Estimated by a model fitted to DFT

ML-estimated r²SCAN+rVV10 predicts that Pm-3n Nb3Pt(110) on Im-3m Na(110) has a work of separation of 1.7 J/m².

ML-estimated r²SCAN+rVV10 gives Hf₂Si(001) (I4/mcm) on a CdO(100) (Fm3̄m) substrate (remark: this method failed a lab check: work of separation) a work of separation of 4.3 J/m².

ML-estimated r²SCAN+rVV10 predicts that ThN(100) (Fm3̄m) on an AlAs(110) (F4̄3m) substrate (remark: this method failed a lab check: work of separation) has a work of separation of 1.3 J/m².

ML-estimated r²SCAN+rVV10 predicts that RuAl(110) (Pm3̄m) on a NaI(100) (Fm3̄m) substrate (remark: this method failed a lab check: work of separation) has a work of separation of 0.6 J/m².

ML-estimated r²SCAN+rVV10 gives Fm-3m YB12(111) on P4/mcc NbTe4(111) a work of separation of 1.5 J/m².

ML-estimated r²SCAN+rVV10 predicts that ScPt₃(100) (Pm3̄m) on an IrO₂(110) (P4₂/mnm) substrate has a work of separation of 3.6 J/m².

ML-estimated r²SCAN+rVV10 gives Ir(001)/Si-terminated caesium chloride-structured RuSi(111) (remark: this method has passed no lab check, and failed one on pairs that react) a work of separation of 4.9 J/m².

ML-estimated r²SCAN+rVV10 predicts that ZrNi₃(101̄0) (P6₃/mmc) on a Mn₂Au(110) (I4/mmm) substrate has a work of separation of 3.5 J/m².